Machine-learning estimates, not calculations

1. 4H-carborundum, As_C-Mg_Si pair: estimated HSE06 pair binding energy ((As_C–Mg_Si)′ from As_C^• + Mg_Si′′, energy cost of separating the pair) 1.17 eV
2. bixbyite In2O3 in Ia-3, Ba on In's site next to In on O's site: ML-HSE06 pair binding energy (neutral defects, energy cost of separating the pair) 2.78 eV
3. monoclinic hafnium(IV) oxide, In_Hf-N_i pair: estimated HSE06 pair binding energy ((In_Hf–N_i)^•• from In_Hf′ + N_i^•••, energy cost of separating the pair) 1.35 eV
4. wurtzite gallium mononitride, Ag_Ga-Ga_i pair: surrogate HSE06 pair binding energy (p-type limit, E_F = E_v, energy cost of separating the pair) 1.95 eV
5. beta-trisilicon tetranitride, Nb_Si-O_N pair: ML-HSE06 pair binding energy (neutral defects, energy cost of separating the pair) 1.75 eV
6. HfZrO4 in Pc, As on Hf's site next to Ca on Hf's site, an ordered alloy: ML-estimated HSE06 pair binding energy ((As_Hf–Ca_Hf)′ from As_Hf^• + Ca_Hf′′, energy cost of separating the pair) 0.66 eV